Rough figures, taken from calculations and perturbed at random

{"formula": "wurtzite GaN", "case": "Fe on Ga's site next to a vacancy of N", "xc": "approximate HSE06", "complex binding energy for total charge +1 [eV]": -0.35}
{"formula": "θ-Al2O3", "case": "mobile interstitial Br with charge -1", "xc": "approximate r2SCAN", "remark": "In r2SCAN a form with the displaced host atom further from the guest, or the host further rearranged, lies up to 0.5 eV below the lowest compact form", "rate-limiting migration barrier (along [0 1 0]) [eV]": 1.21}
{"formula": "monoclinic ZrO2", "case": "Sc at a site normally held by Zr and a single N atom replacing O on neighbouring sites", "xc": "approximate HSE06", "energy of the +2/+1 transition below the conduction band bottom [eV]": 3.43}
{"formula": "baddeleyite-type HfO2", "case": "complex of one N atom in an interstitial position and interstitial N at nearest-neighbour separation", "xc": "approximate HSE06", "remark": "the host may rearrange around N_i–N_i(-4); N_i–N_i(-4) may not be converged; N_i(-3) can rearrange into a lower defect; the host may rearrange around N_i(-3); N_i can rearrange into a lower defect", "complex binding energy for total charge -4 [eV]": 1.19}
{"formula": "bixbyite In2O3", "case": "Hf substituting for In next to the V_O defect", "xc": "approximate HSE06", "binding energy for Hf_In(+1) + v_O(+1) + e⁻ → Hf_In–v_O(+1) [eV]": -0.52}
{"formula": "4H-SiC", "case": "Be on Si's site next to N on C's site", "xc": "approximate HSE06", "association energy for Be_Si(-2) + N_C(+1) → Be_Si–N_C(-1) [eV]": 1.97}
{"formula": "rhombohedral LaAlO3", "case": "N on O's site", "xc": "approximate HSE06", "transition level above valence band (+4/+3) [eV]": 0.47}
{"formula": "α-quartz SiO2", "sg": "P3221", "case": "C_Si-H_i pair", "xc": "approximate HSE06", "charge-neutral pair binding energy [eV]": 1.97}
{"formula": "Hf0.5Zr0.5O2 in hafnia's polar orthorhombic form, with Hf and Zr in alternate (001) planes", "case": "complex of La at a Zr site and La in place of one Zr atom", "xc": "approximate HSE06", "remark": "La_Zr–La_Zr(0) has rearranged away from the named sites; the host may rearrange around La_Zr–La_Zr(0)", "ε(0/-2) referenced to the valence band edge [eV]": 0.67}
{"formula": "wurtzite AlN", "case": "Sc on the Al site beside an O_N substitution", "xc": "approximate HSE06", "0/-1 ionization level above the VBM [eV]": 5.12}
{"formula": "2H-WSe2", "sg": "P63/mmc", "case": "interstitial H", "xc": "approximate HSE06", "E(+1/0) − E_VBM [eV]": 1.32}
{"formula": "Ge-I", "case": "P on Ge's site next to P on Ge's site", "xc": "approximate HSE06", "binding energy (positive if they attract) (P_Ge(+1) + P_Ge(+1) + 2 e⁻ → P_Ge–P_Ge(0)) [eV]": 0.26}